Estimates from a network trained on simulations for real and hypothetical materials

Crystal	Symmetry	Case	Method	Remark	Result
Cd3BeS4 (001)	No. 121	from the bulk band edges	ML-r2SCAN meta-GGA	-	IP 5.76 eV
amorphous Y74Ba26 oxide	-	-	ML-r²SCAN+rVV10	a learned potential made the glass	Young's modulus 77 GPa
TmAgTe2	No. 19	native Ag interstitial	ML-HSE06 hybrid DFT	further charges may be stable; 4f levels left out	(+/0) level relative to the valence band maximum 1.44 eV
Sr2MgSnS5 (100)	No. 36	-	ML-r²SCAN+rVV10	-	IP 5.44 eV
amorphous Ge–Sb–Te–Se (44 at.% Ge, 11 at.% Sb, 13 at.% Te and 32 at.% Se)	-	-	an ML model of a learned potential	-	volumetric mass density 5.01 g cm⁻³
Cu4TiN4	I-42m	-	ML-r2SCAN meta-GGA	-	effective mass (holes) 1.36 m₀
Ga2SbAs	No. 115	H at an interstitial site, in the growth that favours it most	ML-r²SCAN+rVV10 with HSE06 band edges	further charges may be stable	midgap formation energy 1.90 eV
Hf3Al3N	Fd-3m	-	ML-r2SCAN meta-GGA	-	enthalpy of formation -0.88 eV per atom
barium magnesium niobium oxide (Ba3MgNb2O9)	No. 194	(20-23)-oriented surface, from the bulk band edges	ML-HSE06 hybrid DFT	-	IP 6.25 eV
Li24Mn3NbNi2O23	No. 148	-	ML-HSE06 hybrid DFT	-	enthalpy of formation -1.98 eV per atom
Mo(110) on Si3N4(10−10) (β-silicon nitride structure)	-	-	ML-r²SCAN+rVV10	this method failed a lab check	interfacial cleavage energy 3.38 J m-2
La3InO6	No. 36	native La interstitial, in the growth that favours it most	ML-r²SCAN with HSE06 band edges	further charges may be stable	midgap formation energy 2.07 eV
tungsten mononitride (10-10) [P-6m2] on tungsten carbide (10-10) [P-6m2], lattice match 2	-	-	ML-r²SCAN+rVV10	this method failed a lab check	work of separation (WoS) 3.00 J m-2
Hf2TiRu	No. 123	-	ML-r2SCAN meta-GGA	-	plasma frequency 3.34 eV
Se12Co6Pb	No. 204	-	ML-r²SCAN+rVV10	-	predicted energy band gap 0.00 eV
FeWMo4	Cmmm	-	ML-r2SCAN meta-GGA	-	plasma frequency 5.35 eV